Calculated results with some random noise added

At the approximate HSE level, C on Si's site next to interstitial H in 4H-SiC (P63mc) shows a binding energy (positive if they attract) (between neutral defects) of 1.96 eV. At the approximate HSE level, a complex of a titanium-on-gallium substitution and hydrogen in an interstitial position in beta-gallia (C2/m, No. 12) shows a binding energy (positive if they attract) (Ti_Ga(+1) + H_i(+1) → Ti_Ga–H_i(+2)) of -0.32 eV.